formula	space group	system	functional	remark	result
stannite Cu2CdGeTe4 (001) covered by cubic SrHg (111)	-	-	ML-r2SCAN+rVV10	this method failed a lab check	work of separation per unit area 1.52 J m⁻²
triclinic MgSO4·4H2O	P1	neutral O vacancy, under oxygen-rich conditions	ML-r2SCAN	-	defect formation energy 2.73 eV
amorphous Si85Ba15 oxide	-	-	ML-r2SCAN+rVV10	a learned potential made the glass	ΔE_form -3.04 eV per atom
tetragonal AlInAs2 (100) [zincblende (110)] with a tetragonal SrS2 (001) overlayer	-	-	ML-r2SCAN+rVV10 with HSE06 band edges	-	valence band lineup (SrS2 measured from AlInAs2) -0.07 eV
Zr2Pd/AlGaN2 (0001) Schottky contact	-	-	ML-r2SCAN with HSE06 band edges	this method failed a lab check	n-SBH 1.28 eV
trigonal Pb2(BO3)Br	P321	Br vacancy	ML-HSE06	further charges may be stable	(0/+) CTL above the VBM 3.52 eV
cubic ordered Zn0.75Mg0.25Se	P-43m	Cu dopant on a Zn site	ML-HSE06	further charges may be stable	(-/0) CTL above the VBM 1.01 eV
cubic Si3P4	P-43m	Al dopant on a Si site	ML-DD-RSH-CAM	further charges may be stable	(-/0) CTL above the VBM 0.10 eV
β-Al0.25In0.25Ga1.5O3/β-Al1.25In0.5Ga0.25O3 heterojunction (substrate: β-Al0.5Ga1.5O3(001))	-	-	an ML model of a dielectric-dependent hybrid + spin-orbit coupling	this method failed a lab check	conduction band lineup (β-Al1.25In0.5Ga0.25O3 measured from β-Al0.25In0.25Ga1.5O3) 0.41 eV
β-(AlxGa1−x)2O3 (x = 0.375)/β-AlxIn1−xGaO3 (x = 0.75) heterojunction (substrate: β-Al0.25Ga1.75O3(001))	-	-	an ML model of a dielectric-dependent hybrid + spin-orbit coupling	this method failed a lab check	valence band lineup (β-Al0.75Ga1.25O3 measured from β-Al0.75In0.25GaO3) -0.03 eV
orthorhombic ZrSi (010)/cubic In2O3 (110)	-	-	ML-r2SCAN+rVV10 with HSE06 band edges	this method failed a lab check	n-SBH -0.41 eV
tetragonal ordered In0.2Ga0.8Sb(100) surface	I-4	-	ML-r2SCAN+rVV10	-	specific surface energy 0.68 J m⁻²
CdSe/Cd0.5625Mg0.4375S0.5Se0.5 heterojunction (substrate: CdS0.6875Te0.3125(001))	-	-	ML-HSE06 + spin-orbit coupling	this method failed a lab check	conduction band lineup (Cd0.5625Mg0.4375S0.5Se0.5 measured from CdSe) 0.56 eV
monoclinic Ba3ZrSi2O9	P2_1/c	-	ML-r2SCAN	-	m_h* 8.2 m_e
AlxGa1−xAs (x = 0.5)/Ge heterojunction (substrate: ZnSe(001))	-	-	ML-HSE06 + spin-orbit coupling	this method failed a lab check	valence band lineup (Al0.5Ga0.5As measured from Ge) -0.93 eV
monoclinic BaLaCr2O8	C2	-	ML-r2SCAN+U	-	formation energy per atom -2.61 eV per atom
hexagonal ordered W0.875Mo0.125Se2	P-6m2	paired Mo-on-W and W-on-Mo antisites, charge: 0	ML-r2SCAN+rVV10	-	energy required to interchange two atoms on nearby lattice sites -0.02 eV
orthorhombic MoC(100) surface	Pmmn	-	ML-RPBE	-	RPBE ΔE_ads(*N) -0.86 eV
V3Pd/Al2O3 stack	-	-	ML-r2SCAN	a learned potential made the glass	work of separation W_sep without relaxation 2.11 J m⁻²
glassy ZnSiTiOx (Zn:Si:Ti = 56:37:7)	-	-	ML-r2SCAN+rVV10	a learned potential made the glass	ρ 4.00 g cm⁻³
monoclinic Sr8MgCu5Pt2O18(10-1) surface	C2/m	-	ML-r2SCAN	-	specific surface energy 1.02 J m⁻²
Mn3Cr2SnO9	Pc	-	ML-HSE06, on the structure from r2SCAN+U	-	high-frequency dielectric constant ε_∞ 5.21
monoclinic Ba2SiO4	P2_1/c	300 K	ML-r2SCAN	-	isotopically pure κ_ph 1.21 W m⁻¹ K⁻¹
film of Nb (110) on BaO-ended BaZrO3 (001) (cubic perovskite type)	-	-	ML-r2SCAN+rVV10	this method failed a lab check	interface separation energy 1.03 J m⁻²